Estimated by a model fitted to DFT

Compound & Method & Remark & Result \\
\hline
PtAs2(100) [Pa-3] with a BaCeO3(010) [Pnma] overlayer & ML-r2SCAN+rVV10 & - & ideal work of separation (W_sep) 1.14 J/m2 \\
V2O5(001) [P21/m] with a Li2CeP2(10-11) [P-3m1] overlayer & ML-r2SCAN+rVV10 & - & ideal work of separation (W_sep) 0.94 J/m2 \\
Hf(0001) [P63/mmc] with a TaB(010) [Cmcm] overlayer & ML-r2SCAN+rVV10 & - & ideal work of separation (W_sep) 5.03 J/m2 \\
Cu3Au(111) [Pm-3m] with a Tm(0001) [P63/mmc] overlayer & ML-r2SCAN+rVV10 & - & ideal work of separation (W_sep) 3.36 J/m2 \\
Zr2Si(211) [I4/mcm] with a RuAl(100) [Pm-3m] overlayer & ML-r2SCAN+rVV10 & - & ideal work of separation (W_sep) 5.58 J/m2 \\
I41/amd TbVO4(100) on P42/nmc ZrO2(101) & ML-r2SCAN+rVV10 & - & ideal work of separation (W_sep) 1.38 J/m2 \\
TaSe3(001) [P21/m] with a TaAs(001) [I41md] overlayer & ML-r2SCAN+rVV10 & - & ideal work of separation (W_sep) 2.47 J/m2 \\
Fm-3m Cu(100) on Cmmm Ta5B6(111) & ML-r2SCAN+rVV10 & - & ideal work of separation (W_sep) 3.67 J/m2 \\
Rb2Se(110) [Fm-3m] with a TiTe2(0001) [P-3m1] overlayer & ML-r2SCAN+rVV10 & this method failed a lab check: work of separation & ideal work of separation (W_sep) 0.3 J/m2 \\
Pnma Co2Si(001) on Immm K2PtS2(001) & ML-r2SCAN+rVV10 & this method failed a lab check: work of separation & ideal work of separation (W_sep) 0.54 J/m2 \\
BaTiO3(010) [Amm2] with a HgF2(110) [Fm-3m] overlayer & ML-r2SCAN+rVV10 & - & ideal work of separation (W_sep) 2.21 J/m2 \\
Cmc21 BaZnF4(010) on P4/nmm LaOF(100) & ML-r2SCAN+rVV10 & - & ideal work of separation (W_sep) 1.3 J/m2 \\
RbHoO2(0001) [R-3m] with a BaTe3(101) [P-421m] overlayer & ML-r2SCAN+rVV10 & - & ideal work of separation (W_sep) 0.44 J/m2 \\
GaS(0001) [P63/mmc] with a BaPd(111) [Cmcm] overlayer & ML-r2SCAN+rVV10 & this method failed a lab check: work of separation & ideal work of separation (W_sep) 0.62 J/m2 \\
Nb3S4(11-20) [P63/m] with a NbAs2(20-1) [C2/m] overlayer & ML-r2SCAN+rVV10 & - & ideal work of separation (W_sep) 1.03 J/m2 \\
CuPd(110) on a Ta-terminated Ta2N(10−11) substrate & ML-r2SCAN+rVV10 & this method has passed no lab check, and failed one on pairs that react & separation work 4.47 J/m2 \\
NbRh3(100) [Pm-3m] with a Pt3Si(10-1) [C2/m] overlayer & ML-r2SCAN+rVV10 & - & ideal work of separation (W_sep) 4.38 J/m2 \\
VN(100) [Fm-3m] with a Pd4S(110) [P-421c] overlayer & ML-r2SCAN+rVV10 & - & ideal work of separation (W_sep) 2.31 J/m2 \\
Cs2S3(010) [Cmc21] with a CaZn2P2(10-11) [P-3m1] overlayer & ML-r2SCAN+rVV10 & - & ideal work of separation (W_sep) 0.4 J/m2 \\
R-3m PtTe(0001) on R-3m Bi(0001) & ML-r2SCAN+rVV10 & - & ideal work of separation (W_sep) 0.49 J/m2 \\
LuNbO4(010) [C2/c] with a ZrS3(001) [P21/m] overlayer & ML-r2SCAN+rVV10 & - & ideal work of separation (W_sep) 0.31 J/m2 \\
Sn(100) on an Al-terminated Nb2AlC(0001) substrate & ML-r2SCAN+rVV10 & this method has passed no lab check, and failed one on pairs that react & separation work 1.84 J/m2 \\
P63/mmc Os(0001) on Fm-3m Al(100) & ML-r2SCAN+rVV10 & - & ideal work of separation (W_sep) 4.54 J/m2 \\
Bi2Se3(0001) [R-3m] with a NbAu2(10-10) [P6/mmm] overlayer & ML-r2SCAN+rVV10 & this method failed a lab check: work of separation & ideal work of separation (W_sep) 2 J/m2 \\